crystal & method & interface energy [J/m^2] \\
\hline
HfRu on β-Ga2O3(100) & ML-DFT-r2SCAN & -1.8 \\
AlGaSb2(110) with a WB overlayer & ML-DFT-r2SCAN & 1.5 \\
Si(110) with an Au3Cu overlayer & ML-DFT-r2SCAN & 0.5 \\
ZnO(0001) with a Tb overlayer & ML-DFT-r2SCAN & -7.1 \\
Si(110) with a NbSn2 overlayer & ML-DFT-r2SCAN & 0.9 \\
In2AsP(001) with a TaAl3 overlayer & ML-DFT-r2SCAN & 1.0 \\
ErGa2 on β-Ga2O3(001) & ML-DFT-r2SCAN & -0.9 \\
InP(110) with a WIr overlayer & ML-DFT-r2SCAN & 1.0 \\
BeTe(001) with a VPd2 overlayer & ML-DFT-r2SCAN & 0.7 \\
AlGaN2(000-1) with a ZrZn overlayer & ML-DFT-r2SCAN & -0.4 \\
ZnSe(001) with a Nb2Se3 overlayer & ML-DFT-r2SCAN & 0.8 \\
AlGaN2(000-1) with a Lu3Si5 overlayer & ML-DFT-r2SCAN & 0.0 \\
AlGaAs2(110) with a NiB overlayer & ML-DFT-r2SCAN & 1.0 \\
6H-SiC(0001) with an YH2 overlayer & ML-DFT-r2SCAN & 1.6 \\
InAlP2(001) with a TiGa3 overlayer & ML-DFT-r2SCAN & 0.7 \\
β-Ga2O3(010) with a ZrIr3 overlayer & ML-DFT-r2SCAN & 1.1 \\
AlGaSb2(001) with a ScSb overlayer & ML-DFT-r2SCAN & 0.6 \\
TiSe on BAs(001) & ML-DFT-r2SCAN & 0.8 \\
C49-TiSi2 on ZnSe(110) & ML-DFT-r2SCAN & 0.8 \\
Rh2Sn on BeTe(110) & ML-DFT-r2SCAN & 0.8 \\
BeTe(110) with a ZrRh3 overlayer & ML-DFT-r2SCAN & 0.4 \\
BAs(110) with an α-FeSi2 overlayer & ML-DFT-r2SCAN & 1.8 \\
diamond(111) with a TiB overlayer & ML-DFT-r2SCAN & 3.0 \\
Ga2AsP(001) with a Mg2Cu overlayer & ML-DFT-r2SCAN & 0.3 \\